ML estimates for real and hypothetical materials

We ran ML-r2SCAN+rVV10 with HSE06 band edges on a B13C2(01-12) contact on LaN(100) (remark: this method failed a lab check) and found that its barrier height ΦBn is -0.46 eV.